Surrogate-model predictions

ML-estimated r2SCAN+rVV10 predicts that Cr (110)/PtSi (011) (remark: this method has passed no lab check, and failed one on pairs that react) has an interfacial cleavage energy of 3.21 J/m2.
ML-estimated r2SCAN+rVV10 predicts that a film of C49 ZrSi2 (010) on trigonal MgO2H2 (0001) (remark: this method failed a lab check: work of separation) has a work of separation (WoS) of 0.38 J/m2.
ML-estimated r2SCAN+rVV10 gives a film of cubic Mo3Ga (100) on pyrochlore Bi2Ru2O7 (110) a work of separation (WoS) of 3.89 J/m2.
ML-estimated r2SCAN+rVV10 gives a film of δ-Ni2Si (100) on cubic SrO (100) (remark: this method failed a lab check: work of separation) a work of separation (WoS) of 1.69 J/m2.
ML-estimated r2SCAN+rVV10 gives Zr(0001) on In2O3(0001) (corundum structure) (remark: this method failed a lab check: a work of adhesion's change between two substrates) an interfacial cleavage energy of 3.21 J/m2.
ML-estimated r2SCAN+rVV10 gives a film of cubic V3Si (100) on cubic PbTe (100) (remark: this method failed a lab check: work of separation) a work of separation (WoS) of 2.13 J/m2.
ML-estimated r2SCAN+rVV10 predicts that Cmc21 Ag5SbS4(010) on R-3m RbDyS2(10-14) has a work of separation (WoS) of 0.62 J/m2.
ML-estimated r2SCAN+rVV10 gives a film of orthorhombic VB (010) on cubic ScPt3 (110) a work of separation (WoS) of 5.49 J/m2.